1. Sr-terminated SrHfO3(101) (orthorhombic perovskite type) with a Pt3Sn(111) overlayer: ML-r²SCAN+rVV10 (remark: this method failed a lab check) work of separation (WoS) 1.21 J/m^2